All values below are estimates from a machine-learned model of what the named method would give, not calculations or measurements. Some random noise has been added.

Here the impurity-modified work of separation for the Ru(0001)/Si-ended X1 oxyorthosilicate-type La2SiO5(010) junction incorporating O at a dose of 8.1e14 cm^-2 (remark: not checked against measurements) is given by surrogate r2SCAN as 0.4 J/m2.
If surrogate r2SCAN is used for Pb(001) in contact with Ta-ended aluminium diboride-type TaB2(0001) across an interface containing Mn at 1.12 monolayer coverage (remark: not checked against measurements), the resulting relaxed work of adhesion is 2.1 J/m2.
The surrogate HSE06 prediction for the binding energy (neutral pair relative to its separate neutral parts, positive if bound) of SrTiO3 (I4/mcm) with Zr on the Ti sublattice sitting right next to a vacancy on the Sr sublattice is -0.2 eV.
Within the surrogate r2SCAN approximation, the bulk-to-interface transfer energy (dopant energy at the best interface site minus that in the semiconductor) for Li on Si(001) with an extra Cr atom between lattice sites at the interface (remark: an idealized interface) takes the value about -0.9 eV.
